Surrogate-model predictions

crystal; case; theory; association energy for (Li_{Al}-N_{O})^{-} from Li_{Al}^{-} + N_{O}^{0} (positive if bound) [eV]
sapphire (alumina); nearest-neighbor N_{O}–Li_{Al} pair; ML-estimated HSE06; 1.23